Output of a DFT surrogate for known or invented materials (not first-principles results).

Zn(0001) [P6<sub>3</sub>/mmc] deposited on PdCoO<sub>2</sub>(0001) [R-3m], coincidence cell 4
functional: ML-r2SCAN+rVV10
remark: this method failed a lab check
work of separation W<sub>sep</sub>: 4.1 J/m²

YZn(100) [Pm-3m] deposited on In<sub>2</sub>S<sub>3</sub>(001) [I4<sub>1</sub>/amd]
functional: ML-r2SCAN+rVV10
remark: this method failed a lab check
work of separation W<sub>sep</sub>: 2.8 J/m²

ScPt(110) [Pm-3m] deposited on SrWO<sub>4</sub>(101) [I4<sub>1</sub>/a]
functional: ML-r2SCAN+rVV10
remark: this method failed a lab check
work of separation W<sub>sep</sub>: 1.0 J/m²

Ni<sub>2</sub>Si(001) [Pnma] deposited on Sr<sub>3</sub>GeO(010) [Pnma]
functional: ML-r2SCAN+rVV10
remark: this method failed a lab check
work of separation W<sub>sep</sub>: 1.8 J/m²

Ti<sub>3</sub>AlN(100) [Pm-3m] deposited on GeTe(100) [Fm-3m]
functional: ML-r2SCAN+rVV10
remark: this method failed a lab check
work of separation W<sub>sep</sub>: 2.0 J/m²

Ag(110) [Fm-3m] deposited on YN(100) [Fm-3m]
functional: ML-r2SCAN+rVV10
remark: this method failed a lab check
work of separation W<sub>sep</sub>: 1.2 J/m²

ZnAl<sub>2</sub>O<sub>4</sub>(100) [Fd-3m] deposited on CsPbBr<sub>3</sub>(010) [Pnma]
functional: ML-r2SCAN+rVV10
remark: this method failed a lab check
work of separation W<sub>sep</sub>: 1.3 J/m²

Ti<sub>3</sub>InN(111) [Pm-3m] deposited on AlWO<sub>4</sub>(20-1) [C2/m]
functional: ML-r2SCAN+rVV10
remark: this method failed a lab check
work of separation W<sub>sep</sub>: 2.7 J/m²

Fm-3m Ag(111) on Pm-3n Mo3Ge(111)
functional: ML-r2SCAN+rVV10
remark: this method failed a lab check
work of separation W<sub>sep</sub>: 2.8 J/m²

Na<sub>2</sub>Te(111) [Fm-3m] deposited on Bi<sub>2</sub>Ru<sub>2</sub>O<sub>7</sub>(111) [Fd-3m]
functional: ML-r2SCAN+rVV10
remark: this method failed a lab check
work of separation W<sub>sep</sub>: 0.8 J/m²

Bi<sub>4</sub>Se<sub>3</sub>(0001) [R-3m] deposited on ZrO<sub>2</sub>(111) [Fm-3m]
functional: ML-r2SCAN+rVV10
remark: this method failed a lab check
work of separation W<sub>sep</sub>: 0.3 J/m²

CaS(100) [Fm-3m] deposited on CuAl(001) [C2/m]
functional: ML-r2SCAN+rVV10
remark: this method failed a lab check
work of separation W<sub>sep</sub>: 1.1 J/m²